Source of all values: a machine-learned model estimating the named method's output, not calculations or measurements. Some random noise has been added.

The predicted binding energy (positive if they attract) (between neutral defects) for a defect pair of Li in an interstitial position and C in an interstitial position (Liᵢ–Cᵢ) in α-Ge, using ML-predicted DFT-HSE06, is 1.30 eV.
Going by ML-predicted DFT-HSE06, the total neutral-cluster binding energy for a cluster of two Al and two Sn substituted next to a vacancy in diamond cubic Si (#227) should be 4.2 eV.
Going by ML-predicted DFT-HSE06, the binding energy of the complex for neutral pair from neutral constituents (positive = bound) for a substitutional Sn atom next to a substitutional Se atom in α-Ge should be about 0.7 eV.
In ML-predicted DFT-HSE06, the neutral-interstitial binding energy associated with the vacancy-centred As3V cluster in diamond-cubic Ge with one W atom in an interstitial position attached is 2.6 eV.
For a system consisting of the complex formed by substitutional Mn and the Cl interstitial in Ge, the ML-predicted DFT-HSE06 pairing energy for neutral defects (positive if bound) is about 1.1 eV.
Modelling an extra S atom between lattice sites attached to the vacancy-dopant cluster C3V in silicon-I with ML-predicted DFT-HSE06, one finds that the interstitial trapping energy (energy before capture minus energy after, neutral charge states throughout) is 4.02 eV.
In ML-predicted DFT-HSE06, the trapping energy (energy released when the neutral cluster binds one more neutral interstitial) associated with the complex formed when a single vanadium interstitial joins a vacancy decorated with two S on adjacent substitutional sites in diamond cubic Si (Fd-3m) is 2.11 eV.
The ML-predicted DFT-HSE06 number for the binding energy (positive if they attract) (between neutral defects) of the Zr$_{i}$–Sc$_{i}$ pair in zincblende Si$_{0.5}$Ge$_{0.5}$ (ordered mixed crystal) is 1.6 eV.
For the complex formed by interstitial carbon and a bismuth atom occupying a silicon lattice site in zincblende Si0.5Ge0.5 (ordered alloy), the pairing energy (neutral defects, positive = bound) expected from ML-predicted DFT-HSE06 is 0.9 eV.
According to ML-predicted DFT-HSE06, the binding energy for neutral defects (energy released on pairing) for a Re–vacancy defect pair (ReSi–VGe) in zinc-blende Si0.5Ge0.5 (ordered alloy) equals 2.38 eV.
Method: ML-predicted DFT-HSE06; property: binding energy Eb for neutral defects (isolated defects minus complex); structure: a defect pair of a Ru substitutional and Au in an interstitial position in Ge; value: about 1.4 eV.
According to ML-predicted DFT-HSE06, the Eb (energy released on pairing) for neutral defects for the complex formed by a niobium substitutional and a tin substitutional (NbSi–SnSi) in diamond cubic Si equals 0.9 eV.
In the case of a cluster of three S substituted next to a vacancy in Si-I after capturing an interstitial Li atom (remark: all defects neutral), the binding energy of the added interstitial from ML-predicted DFT-HSE06 is 2.0 eV.
Applied to P on Si's site next to Re on Si's site in zinc-blende SiGe (F-43m, an ordered alloy), ML-predicted DFT-HSE06 gives the Eb (neutral defects, isolated defects minus complex) as about 1.7 eV.
